ML estimates for possibly hypothetical materials (not first-principles results).

ML-r²SCAN run on Sr2InGe3IN6 (P1) (remark: without LO-TO splitting) finished: top optical phonon = 853 cm-1
ML-PBEsol+U run on NiZrSnO6 (P6322) (remark: without LO-TO splitting) finished: top optical phonon = 738 cm-1
ML-r²SCAN run on NiIn2 (Fm-3m, #225) (remark: without LO-TO splitting) finished: top optical phonon = 177 cm-1
ML-r2SCAN+U run on sodium cobalt oxide (NaCoO2) (P2_1, #4) (remark: without LO-TO splitting) finished: top optical phonon = 700 cm-1